Machine-learning estimates for known or invented materials.

At the ML-r²SCAN level, Ru4Rh5 (R-3m) shows a reflectivity (550 nm) of 78.6 %.
At the ML-r2SCAN shifted to the HSE06 gap level, Ca3La4Pr2H2O13 (P2_1/m) shows a photon energy at which the direct absorption coefficient reaches 10 μm⁻¹ of 5.91 eV.